Crystal, Symmetry, Theory, me* [m_0]
Ge3SbN3S3, P1, ML-r²SCAN+rVV10, 0.77
NH4NO3, "P-421m, No. 113", ML-r²SCAN+rVV10, 2.9
magnetoplumbite-type BaGa12O19, -, ML-r2SCAN, 0.28
TlLaCu2F8, "I422, No. 97", ML-r2SCAN, 15.0
NaPO2, "Pmn21, No. 31", ML-r2SCAN, 1.43
CuMgPdF6, P42nm, ML-r2SCAN, 7.0
Ba3SrCr4F24, "Pm, No. 6", ML-r²SCAN+U, 39
CsKUCl6, "P-31c, No. 163", ML-r²SCAN+rVV10, 39
CoIn2Se4, "I-4, No. 82", ML-r2SCAN, 1.04
K2UOSe3, Immm, ML-r²SCAN+rVV10, 4.2
CsGaBP2O8(OH), P21/c, ML-r2SCAN, 0.53
BaMg2(AsO4)2, "R-3, No. 148", ML-r2SCAN, 0.45